# Learned estimates of DFT results for materials that may not exist

When the junction between BaxSr1−xHfO3 (x = 0.5) and CaZrO3 on a (001) SrHf0.5Sn0.5O3 substrate is calculated with an ML model of a dielectric-dependent hybrid + spin-orbit coupling (remark: this method failed a lab check), the hole barrier from the first layer into the second is -0.05 eV.

We ran an ML model of a dielectric-dependent hybrid + spin-orbit coupling on the junction between SrZrO3 and BaZrxSn1−xO3 (x = 0.75) on a (001) BaTiO3 substrate (remark: this method failed a lab check) and found that its hole barrier from the first layer into the second is 0.01 eV.

We ran an ML model of a dielectric-dependent hybrid + spin-orbit coupling on the junction between SrxPb1−xTiO3 (x = 0.5) and YScO3 on a (001) KTa0.75Sb0.25O3 substrate (remark: this method failed a lab check) and found that its hole barrier from the first layer into the second is 0.97 eV.

We ran an ML model of a dielectric-dependent hybrid + spin-orbit coupling on the junction between KNbO3 and BaZrO3 on a (001) Ba0.5Ca0.5Sn0.75Ti0.25O3 substrate (remark: this method failed a lab check) and found that its hole barrier from the first layer into the second is 0.38 eV.

We ran an ML model of a dielectric-dependent hybrid + spin-orbit coupling on the junction between KNbO3 and YScxIn1−xO3 (x = 0.25) on a (001) NaNbO3 substrate (remark: this method failed a lab check) and found that its hole barrier from the first layer into the second is -0.16 eV.

We ran an ML model of a dielectric-dependent hybrid + spin-orbit coupling on the junction between AgTaxNb1−xO3 (x = 0.25) and KTaO3 on a (001) La0.5Y0.5Al0.5Sc0.5O3 substrate (remark: this method failed a lab check) and found that its hole barrier from the first layer into the second is 0.98 eV.

When the junction between BaTiO3 and PbTiO3 on a (001) KNbO3 substrate is calculated with an ML model of a dielectric-dependent hybrid + spin-orbit coupling (remark: this method failed a lab check), the hole barrier from the first layer into the second is -0.88 eV.

When Ba0.5Sr0.5Sn0.25Ge0.75O3/Ba0.5Sr0.5Sn0.25Ti0.75O3 on YAl0.25Lu0.75O3(001) is calculated with an ML model of a dielectric-dependent hybrid + spin-orbit coupling (remark: this method failed a lab check), the hole barrier from the first layer into the second is 0.05 eV.